amorphous Se$_{0.57}$Te$_{0.36}$P$_{0.07}$
functional: ML-r2SCAN+rVV10
remark: a learned potential made the glass
modulus of elasticity: 15.7 GPa

amorphous Ta48W27V25 oxide
functional: ML-r2SCAN+rVV10
remark: a learned potential made the glass
modulus of elasticity: 62 GPa

amorphous Al95B5 oxide
functional: ML-r2SCAN+rVV10
remark: a learned potential made the glass
modulus of elasticity: 160 GPa

amorphous Te$_{0.42}$Si$_{0.28}$Ge$_{0.18}$Ag$_{0.12}$
functional: ML-r2SCAN+rVV10
remark: a learned potential made the glass
modulus of elasticity: 37.1 GPa

amorphous P$_{0.39}$Se$_{0.28}$Ge$_{0.24}$In$_{0.09}$
functional: ML-r2SCAN+rVV10
remark: a learned potential made the glass
modulus of elasticity: 41.4 GPa

amorphous Se$_{0.73}$Te$_{0.21}$Ge$_{0.06}$
functional: ML-r2SCAN+rVV10
remark: a learned potential made the glass
modulus of elasticity: 14.1 GPa

amorphous Ta$_{0.71}$H$_{0.29}$ (1.919 g/cm3)
functional: ML-r2SCAN+rVV10
remark: a learned potential made the glass
modulus of elasticity: 153 GPa

W$_{0.65}$B$_{0.16}$Al$_{0.12}$Zr$_{0.07}$ glass
functional: ML-r²SCAN
remark: a learned potential made the glass; the modulus is about 15% above a fully relaxed glass's
modulus of elasticity: 218 GPa

amorphous Sn$_{0.53}$Ga$_{0.37}$Hf$_{0.1}$O$_{1.81}$
functional: ML-r2SCAN+rVV10
remark: a learned potential made the glass
modulus of elasticity: 133 GPa

amorphous Si$_{0.72}$Ga$_{0.21}$Sn$_{0.07}$O$_{1.9}$
functional: ML-r2SCAN+rVV10
remark: a learned potential made the glass
modulus of elasticity: 65 GPa

amorphous Zn$_{0.54}$Sn$_{0.36}$Al$_{0.1}$O$_{1.41}$
functional: ML-r2SCAN+rVV10
remark: a learned potential made the glass
modulus of elasticity: 115 GPa

amorphous Te$_{0.65}$Si$_{0.15}$Ge$_{0.1}$Se$_{0.1}$
functional: ML-r2SCAN+rVV10
remark: a learned potential made the glass
modulus of elasticity: 17.4 GPa